Estimates from a network trained on simulations for known or invented materials.

When AgAlTeS in Cc is calculated with ML-r2SCAN, the largest shear thickness coupling k2 is 3.0 %.